Machine-learning estimates, not calculations

According to ML-estimated r2SCAN+rVV10, a cubic Ar (111)/wurtzite CuI (101̄0) junction has a W_sep of 0.13 J/m2.

At the ML-estimated r2SCAN+rVV10 level, a hexagonal NbN (101̄0)/tetragonal FePt (100) junction shows a W_sep of 2.89 J/m2.

At the ML-estimated r2SCAN+rVV10 level, a normal spinel MgIn₂S₄ (100)/tetragonal Cu₂ZnGeS₄ (001) junction shows a W_sep of 0.54 J/m2.

At the ML-estimated r2SCAN+rVV10 level, a cubic LaZn (110)/β-Ta₂N (101̄0) junction shows a W_sep of 3.12 J/m2.

At the ML-estimated r2SCAN+rVV10 level, Pm-3n Nb3Sn(100) on C2/m Hf2Te(001) shows a W_sep of 1.89 J/m2.

According to ML-estimated r2SCAN+rVV10, a cubic KZnF₃ (110)/rock-salt NiO (100) junction has a W_sep of 0.86 J/m2.

At the ML-estimated r2SCAN+rVV10 level, I4/mcm Nb5Ge3(110) on Pm-3m RuAl(110) shows a W_sep of 4.22 J/m2.

According to ML-estimated r2SCAN+rVV10, Fddd TiGe2(111) on I41/a CaWO4(101) (remark: this method failed a lab check: work of separation) has a W_sep of 0.46 J/m2.

At the ML-estimated r2SCAN+rVV10 level, a cubic ZrIr₃ (111)/tetragonal TaTe₄ (100) junction shows a W_sep of 1.92 J/m2.

At the ML-estimated r2SCAN+rVV10 level, a NiAs-type RhTe (101̄0)/α-GaF₃ (101̄4) junction (remark: this method failed a lab check: work of separation) shows a W_sep of 0.37 J/m2.

At the ML-estimated r2SCAN+rVV10 level, Cmcm ZrSi(010) on C2/m Hf2Te(001) shows a W_sep of 1.55 J/m2.

According to ML-estimated r2SCAN+rVV10, an orthorhombic CaCl₂ (100)/hexagonal BN (0001) junction has a W_sep of 0.18 J/m2.